Q: What does ML-r2SCAN with HSE06 band edges give for the point defect P_In in tetragonal Ga3InP4 (I-42m) (remark: further charges may be stable)?
A: The charge-state transition level (0/1-) referenced to the VBM is 1.86 eV.

Task: estimate the ML-HSE06 result for the point defect Ta_i in tetragonal Sr2GaTaO6 (P4/mcc) (remark: further charges may be stable).
Answer: charge-state transition level (0/1-) referenced to the VBM 4.44 eV